| compound | symmetry | theory | result |
|---|---|---|---|
| Sr₃AlV₆O₄ | P1̄ | ML-r2SCAN | imaginary part of the dielectric constant due to interband transitions at 0.75 eV 14 |
| MoNiAs₂ | P6₃/mmc | ML-r2SCAN | second-order elastic constant C11 268 GPa |
| Fe₄ZnAl₃ | I4/mmm | ML-r2SCAN | average imaginary part of the interband relative permittivity (800–2500 nm) 36 |
| cubic ThN(100)/cubic InSb(110) interface | - | ML-r2SCAN+rVV10 | shortest interatomic distance across the interface 3.1 Å |
| CaCuRhO₄ | Imma | ML-r2SCAN | spin polarisation P(EF) 94 % |
| Sr3Ni3In8 | Immm | ML-r2SCAN | electronic density of states at the Fermi level N(EF) 0.44 per eV per atom |
| barite-type potassium perchlorate | - | ML-r2SCAN | averaged LO-phonon energy ELO 29 meV |
| RbEuPO₄ | Pnma | ML-r2SCAN | Fröhlich polaron constant α of conduction electrons 3.0 |